Machine-learning estimates, not calculations

| Formula | Functional | Remark | Work of separation [J/m²] |
|---|---|---|---|
| tetragonal Cu2ZnGeS4(110) on a trigonal Hf2N2S(01-11) substrate | ML-estimated r2SCAN+rVV10 | - | 0.63 |
| rhombohedral AgScO<sub>2</sub>(01-12) grown on monoclinic TaON(11-1) | ML-estimated r2SCAN+rVV10 | - | 1.69 |
| hexagonal Pd<sub>2</sub>Si(11-21) grown on cubic CsBr(110) | ML-estimated r2SCAN+rVV10 | this method failed a lab check: work of separation | 0.49 |
| Fm-3m HoTe(100) on I41/a ZrGeO4(001) | ML-estimated r2SCAN+rVV10 | this method failed a lab check: work of separation | 1.09 |